Surrogate-model predictions

| Crystal | Symmetry | System | Functional | Result |
|---|---|---|---|---|
| wurtzite GaN | - | Y at a site normally held by Ga and Sn substituting for Ga side by side | ML-HSE06 | stabilization energy of the pair in Sn_Ga(+1) + Y_Ga(0) → Sn_Ga–Y_Ga(+1) -0.03 eV |
| zinc-blende InP | F-43m | 1NN complex of Se substituting for P with substitutional Ga on the P site | ML-predicted HSE06 | charge-conserving binding energy for Ga_P(-2) + Se_P(+1) → Ga_P–Se_P(-1) 0.53 eV |
| wurtzite AlN | P63mc | Al monovacancy with the N_i defect as its nearest neighbour | ML-estimated HSE06 | binding energy of the 0 complex 4.18 eV |
| sapphire (Al2O3) | - | complex of a Be_Al substitution and Cl on the O site | surrogate HSE06 | binding energy for Be_Al(-1) + Cl_O(+1) → Be_Al–Cl_O(0) 1.54 eV |
| InGaZnO4 | P2/m | N in place of one O atom next to Sc in place of one Ga atom, an ordered alloy | ML-HSE06 | charge-conserving binding energy for N_O(0) + Sc_Ga(0) → N_O–Sc_Ga(0) -0.21 eV |
| zinc-blende SiGe | - | I_Si-P_Ge pair, an ordered alloy | estimated HSE06 | complex binding energy, I_Si(-1) + P_Ge(+1) → I_Si–P_Ge(0) 1.12 eV |
| Hf0.5Zr0.5O2 in hafnia's polar orthorhombic form, with Hf and Zr in alternate (001) planes | - | Lu_Hf-Y_Zr complex | surrogate HSE06 | Fermi-level-dependent binding energy at mid-gap -0.15 eV |
| bulk 2H-WS2 | - | substitutional Cu on the W site in the first coordination shell of substitutional C on the S site | ML-predicted HSE06 | energy gain upon C_S(0) + Cu_W(-1) → C_S–Cu_W(-1) 0.67 eV |